Calculated results with some random noise added

[approximate HSE06] bulk 2H-MoS2, complex of phosphorus in place of one sulfur atom and substitutional phosphorus on the sulfur sublattice (remark: P_S–P_S(0) has its parts in two layers; P_S–P_S(-1) has its parts in two layers): ε(0/-1) − E_V = 0.68 eV
[approximate HSE06] anatase TiO2, F_O substitutional defect and a vacancy left by a missing Ti atom side by side (remark: the host may rearrange around F_O–v_Ti(+1)): transition level for +1/-3 relative to the VBM = 1.65 eV
[approximate HSE06] baddeleyite (ZrO2), substitutional Si on the Zr sublattice beside substitutional Ga on the Zr sublattice (remark: the host may rearrange around Ga_Zr–Si_Zr(+1)): energy of the +1/0 transition above the valence band top = 0.89 eV
[approximate HSE06] cuprite Cu2O, nearest-neighbour pair of a single Cl atom replacing O and a single Cl atom replacing O: 0/-1 level relative to the VBM = 1.67 eV
[approximate HSE06] HfZrO4 in Pc, complex of Sc in place of one Hf atom and a W_Hf substitution, an ordered alloy (remark: some electrons of Sc_Hf–W_Hf(-4) may be the host's own; some electrons of Sc_Hf–W_Hf(-5) may be the host's own): ε(-4/-5) − E_V = 5.48 eV
[approximate HSE06] alpha-Al2O3 in R-3c, nearest-neighbor pair of a vacancy on the Al site and a La atom occupying an Al site (remark: La_Al–v_Al(-3) may not be converged; La_Al–v_Al can rearrange into a lower defect): -1/-3 level, VBM-referenced = 2.63 eV
[approximate HSE06] α-quartz SiO2, P_Si substitutional defect in the first coordination shell of the O vacancy: transition level above valence band (+1/0) = 5.11 eV
[approximate HSE06] monoclinic HfO2, F_O substitutional defect and substitutional C on the O site side by side: transition level above valence band (+4/+2) = 2.56 eV
[approximate HSE06] β-Ga2O3 in C2/m, nearest-neighbor pair of Sn in place of one Ga atom and a N atom occupying an O site: location of ε(+1/0) above the valence band edge = 2.2 eV
[approximate HSE06] rock-salt MgO, V_O defect adjacent to a vacancy left by a missing O atom: thermodynamic charge transition level (+1/0) from the valence band = 3.97 eV
[approximate HSE06] alpha-SnO in P4/nmm, vacant O site: thermodynamic +2/0 level above the valence band = 0.04 eV
[approximate HSE06] silicon, Sb_Si-F_i pair: position of the +2/0 level above the VBM = 0.08 eV
[approximate HSE06] cubic In2O3, one Mo atom in place of a host In atom and N substituting for O side by side (remark: the host may rearrange around Mo_In–N_O(+7); Mo_In–N_O(+7) may not be converged; the host may rearrange around Mo_In–N_O(+4)): position of the +7/+4 level above the VBM = 0.35 eV
[approximate HSE06] w-AlN, one Ca atom in place of a host Al atom next to the Li-on-Al substitution: transition level above valence band (0/-2) = 1.61 eV
[approximate HSE06] zircon-type HfSiO4, nearest-neighbour configuration of one H atom in an interstitial position and substitutional F on the O site (remark: the host may rearrange around F_O–H_i(-2); some electrons of F_O–H_i(-4) may be the host's own): -2/-4 charge-state transition energy above the VBM = 7.37 eV
[approximate HSE06] bulk 2H-WSe2, nearest-neighbor pair of phosphorus replacing a selenium atom and an O_Se substitution (remark: at or just beyond a band edge in HSE06): transition level above valence band (+1/0) = 0.04 eV